Neural-network predictions for known or invented materials (not first-principles results)

ML-r²SCAN predicts that PtRh4Cr (space group #47) has a phonon-limited resistivity at 300 K of 15.0 μΩ cm.
ML-r²SCAN predicts that Tc2SeSb (space group P63/mmc) has a phonon-limited resistivity at 300 K of 95 μΩ cm.
ML-r²SCAN predicts that Ga4Rh2Co3 (space group #164) has a phonon-limited resistivity at 300 K of 11.7 μΩ cm.
ML-r²SCAN predicts that MoGa2Cd2Hf8C5 (space group #6) has a phonon-limited resistivity at 300 K of 26.1 μΩ cm.
ML-r²SCAN predicts that Pd4Sn2AgMg (space group #217) has a phonon-limited resistivity at 300 K of 10.8 μΩ cm.
ML-PBEsol+SOC predicts that Mn7Ti (space group #123) has a phonon-limited resistivity at 300 K of 63 μΩ cm.
ML-r²SCAN predicts that Co2Cr8Al10Ta3Ba (space group #191) has a phonon-limited resistivity at 300 K of 94 μΩ cm.
ML-r²SCAN gives ordered TiGe1.5Si0.5 (space group #20) a phonon-limited resistivity at 300 K of 14.3 μΩ cm.
ML-PBEsol+SOC predicts that CuPt2Ni (space group #123) has a phonon-limited resistivity at 300 K of 5.7 μΩ cm.
ML-r²SCAN predicts that DyGaB3 (space group P4/mbm) has a phonon-limited resistivity at 300 K of 17.9 μΩ cm.
ML-r²SCAN gives Mn3CaSr2P9 (space group #215) a phonon-limited resistivity at 300 K of 106 μΩ cm.
ML-GGA-PBEsol gives Ir3Mn5 (space group #193) a phonon-limited resistivity at 300 K of 57 μΩ cm.
ML-GGA-PBEsol predicts that TaRe2Cr (space group #63) has a phonon-limited resistivity at 300 K of 25.4 μΩ cm.
ML-r²SCAN predicts that Pt5SbSe3 (space group #7) has a phonon-limited resistivity at 300 K of 43.1 μΩ cm.
ML-PBEsol+SOC predicts that Mo2ZrN (space group #129) has a phonon-limited resistivity at 300 K of 20.9 μΩ cm.
ML-PBEsol+SOC predicts that CaSnSe2 (space group P4/mmm) has a phonon-limited resistivity at 300 K of 40.8 μΩ cm.